ML-r²SCAN+U predicts that KZnAuF6 in No. 163 has a vibrational free energy (100 K) of 38.6 meV/atom.

ML-r²SCAN gives Nb2Cl5 in No. 229 a vibrational free energy (100 K) of 36.4 meV/atom.

ML-r²SCAN gives PdFeNi3Ta in No. 191 a vibrational free energy (100 K) of 30.3 meV/atom.

ML-r²SCAN+U predicts that NiSeO4 in Pmn21 has a vibrational free energy (100 K) of 74.2 meV/atom.

ML-r²SCAN+rVV10 predicts that FeS in No. 166 has a vibrational free energy (100 K) of 37.3 meV/atom.

ML-r²SCAN predicts that Zr4N3 in No. 166 has a vibrational free energy (100 K) of 56.4 meV/atom.

ML-r²SCAN gives Ag2B2Se3S in No. 5 a vibrational free energy (100 K) of 40.7 meV/atom.

ML-r²SCAN predicts that Na5Y4Ge4O16F in I-4 has a vibrational free energy (100 K) of 60.7 meV/atom.

ML-r²SCAN predicts that Sr3Mo2O9 in No. 167 has a vibrational free energy (100 K) of 58.8 meV/atom.

ML-r²SCAN gives CaCd2As2 in P-3m1 a vibrational free energy (100 K) of 16.9 meV/atom.

ML-r²SCAN predicts that Nd2Cu(SO4)2(PbO3)2 in No. 2 has a vibrational free energy (100 K) of 73.1 meV/atom.

ML-r²SCAN+rVV10 gives As4S3O3 in I213 a vibrational free energy (100 K) of 44.4 meV/atom.